Values estimated by a neural network for materials that may not exist

When glassy 38.9Al2O3-41.7MgO-19.4GeO2 (mol%) is calculated with an ML model of a learned potential, the volumetric mass density is 3.05 g/cm^3.

We ran ML-DFT-r2SCAN on BeAl2Te4 (No. 82) and found that its compression modulus is 37.6 GPa.